Estimates for ideal, clean interfaces

compound; theory; remark; result
orthorhombic SrCaSi(001) covered by orthorhombic Ir2Si(100); surrogate r2SCAN+rVV10; this method failed a lab check: work of separation; work of separation (WoS) 2.74 J m⁻²
Im-3m Mo(110) on I4/mmm La2BiO2(103); surrogate r2SCAN+rVV10; -; work of separation (WoS) 1.99 J m⁻²
P-6m2 MoP(10-10) on F-43m TbNiSb(100); surrogate r2SCAN+rVV10; this method failed a lab check: work of separation; work of separation (WoS) 2.47 J m⁻²
rhombohedral GeTe(11-20) covered by cubic Na(110); surrogate r2SCAN+rVV10; this method failed a lab check: work of separation; work of separation (WoS) 0.85 J m⁻²
interface between Ru(0001) and Ni2Si(101) (Co2Si structure); surrogate r2SCAN+rVV10; this method has passed no lab check, and failed one on pairs that react; interfacial cleavage energy 4.78 J m⁻²
Fd-3m LaNi2(110) on P2/c ScNbO4(110); surrogate r2SCAN+rVV10; this method failed a lab check: work of separation; work of separation (WoS) 1.9 J m⁻²
Fm-3m TiC(100) on P-3m1 MgI2(0001); surrogate r2SCAN+rVV10; this method failed a lab check: work of separation; work of separation (WoS) 0.21 J m⁻²
Fdd2 Y3Ge5(011) on P-1 HfZrO4(001) [baddeleyite (001)]; surrogate r2SCAN+rVV10; this method failed a lab check: work of separation; work of separation (WoS) 1.26 J m⁻²
cubic Cu(111) covered by cubic YbIn(111); surrogate r2SCAN+rVV10; -; work of separation (WoS) 2.6 J m⁻²
trigonal CaO2H2(0001) covered by cubic SnF3(111); surrogate r2SCAN+rVV10; -; work of separation (WoS) 0.38 J m⁻²
orthorhombic PdGe(011) covered by tetragonal MoSi2(101); surrogate r2SCAN+rVV10; -; work of separation (WoS) 2.28 J m⁻²
trigonal SrSb2O6(10-12) covered by orthorhombic YSi(001); surrogate r2SCAN+rVV10; this method failed a lab check: work of separation; work of separation (WoS) 2.38 J m⁻²
orthorhombic CaTiO3(100) covered by cubic Ag(111); surrogate r2SCAN+rVV10; this method failed a lab check: work of separation; work of separation (WoS) 0.77 J m⁻²
orthorhombic Cu2SnTe3(121) covered by tetragonal MnIr(112); surrogate r2SCAN+rVV10; -; work of separation (WoS) 2.19 J m⁻²
rhombohedral RbSmO2(10-11) covered by cubic YZn(100); surrogate r2SCAN+rVV10; this method failed a lab check: work of separation; work of separation (WoS) 0.97 J m⁻²
tetragonal CaGeN2(001) covered by cubic CdO(100); surrogate r2SCAN+rVV10; -; work of separation (WoS) 1.71 J m⁻²
tetragonal Sr3Ti2O7(001) covered by monoclinic Pt3Si(10-1); surrogate r2SCAN+rVV10; this method failed a lab check: work of separation; work of separation (WoS) 1.77 J m⁻²
tetragonal MgF2(100) covered by triclinic HfZrO4(101) [baddeleyite (-101)]; surrogate r2SCAN+rVV10; -; work of separation (WoS) 1.13 J m⁻²
orthorhombic Nb2B3(010) covered by tetragonal NbP(103); surrogate r2SCAN+rVV10; -; work of separation (WoS) 4.25 J m⁻²
orthorhombic TcP3(100) covered by orthorhombic RuAs2(010); surrogate r2SCAN+rVV10; -; work of separation (WoS) 2.41 J m⁻²
Cmcm Zr3AlN(001) on R-3m Al4C3(0001); surrogate r2SCAN+rVV10; this method failed a lab check: work of separation; work of separation (WoS) 2.12 J m⁻²
orthorhombic In4Te3(010) covered by cubic CoSi2(110); surrogate r2SCAN+rVV10; this method failed a lab check: work of separation; work of separation (WoS) 0.96 J m⁻²
interface between CoAl(110) and Sn-terminated CaSnO3(010) (orthorhombic perovskite structure); surrogate r2SCAN+rVV10; this method failed a lab check: a work of adhesion's change between two substrates; interfacial cleavage energy 2.14 J m⁻²
cubic NaI(110) covered by orthorhombic Cu3PSe4(010); surrogate r2SCAN+rVV10; -; work of separation (WoS) 0.36 J m⁻²